- rhombohedral InTe [R3m, no. 160], selenium on the tellurium site (SeTe), in the growth regime where the defect forms most readily: ML-r2SCAN+rVV10 with HSE06 band edges (remark: further charges may be stable) formation energy (EF = Eg/2) 0.06 eV
- orthoenstatite-type MgGeO3, aluminum on the germanium site (AlGe), in the growth regime where the defect forms most readily: ML-r2SCAN with HSE06 band edges (remark: further charges may be stable) formation energy (EF = Eg/2) 0.89 eV
- monoclinic SiS2 [P21/c, no. 14], nitrogen on the silicon site (NSi), in the growth regime where the defect forms most readily: ML-r2SCAN+rVV10 with HSE06 band edges (remark: further charges may be stable) formation energy (EF = Eg/2) 3.55 eV
- orthorhombic Ra5Si2N6 [P212121, no. 19], potassium on the radium site (KRa): an ML model of the study of a defect (r2SCAN, against HSE06's band edges, with one trapped carrier's self-interaction removed) (remark: further charges may be stable) defect formation energy for a midgap Fermi level, minimized over the allowed atomic chemical potentials 1.08 eV